Q: What does ML-HSE06 give for a (010)-oriented Zr₃PbCaSrO₉ surface [P1̄, no. 2] (from the bulk band edges)?
A: The IP is 5.7 eV.

Q: What does ML-r2SCAN give for a (100)-oriented MgTlLiF₆ surface [P4₂nm, no. 102] (from the bulk band edges)?
A: The IP is 10.1 eV.

Q: What does ML-HSE06 give for a (101̄1)-oriented AlScTeO₆ surface [P3̄1c, no. 163] (from the bulk band edges)?
A: The IP is 8.4 eV.

Task: estimate the ML-r2SCAN result for a (100)-oriented CuYO₃ surface [Pnma, no. 62] (from the bulk band edges).
Answer: IP 6.2 eV

Task: estimate the ML-r2SCAN+rVV10 result for a (110)-oriented Sr₂RbCsAs₂ surface [P4mm, no. 99] (from the bulk band edges).
Answer: IP 2.6 eV

Task: estimate the ML-r2SCAN+rVV10 result for a (100)-oriented Ba₃As₄ surface [Fdd2, no. 43] (from the bulk band edges).
Answer: IP 3.4 eV

Task: estimate the ML-HSE06 result for a (100)-oriented ScLu₃O₆ surface [Cmc2₁, no. 36] (from the bulk band edges).
Answer: IP 5.3 eV

Q: What does ML-r2SCAN give for a (110)-oriented Y₂GeS₅ surface [P2₁/c, no. 14] (from the bulk band edges)?
A: The IP is 6.4 eV.

Q: What does ML-HSE06 give for a (102)-oriented MnLaPO surface [P4/nmm, no. 129] (from the bulk band edges)?
A: The IP is 4.2 eV.

Task: estimate the ML-r2SCAN+rVV10 result for a (100)-oriented C₄H₆BrCuB₁₀ surface [P2/c, no. 13] (from the bulk band edges).
Answer: IP 5.3 eV

Task: estimate the ML-r2SCAN result for a (010)-oriented calcium oxalate surface [Pmna, no. 53] (from the bulk band edges).
Answer: IP 7.3 eV

Task: estimate the ML-r2SCAN+rVV10 result for a (010)-oriented lanthanum disilicate surface [P2₁/c, no. 14] (from the bulk band edges).
Answer: IP 6.7 eV